At the ML-r2SCAN level, Ba3Mn4Ga4 (Immm) shows an interband ε2 (3 eV) of 10. At the ML-r2SCAN level, Sc4AlSiC2 (P-6m2) shows an interband ε2 (2 eV) of 14.